Estimates, from a fitted model

# ML-estimated melting point T_m [K]; ML-estimated polycrystalline shear modulus [gigapascals]; ML-estimated average volume per atom [Å³]
Ca3AlF9 = 1340 35.6 12.9
LuRhC2 = 1948 88 12.4
CeK3I6 = 857 5.7 46
SnCoYb = 1346 40.6 19.9
NaSrI3 = 755 7.7 39
Mn11Ge19 = 1023 56 14.9
Pb9Ru8Nd26 = 1254 23.8 28
CsAlH4 (cesium aluminum hydride) = 519 5.6 19.8